Surrogate-model predictions

- monoclinic HfO2 [P21/c], tungsten substituting for hafnium paired with an extra, interstitial copper atom: ML-predicted HSE06 (remark: shallow levels aren't counted) E(+4/+3) − E_VBM 1.73 eV
- SiC [F-43m], vacancy-assisted Bi on C sites (with V_C) carrying total charge 0, 3C: ML-estimated r2SCAN migration energy 5.76 eV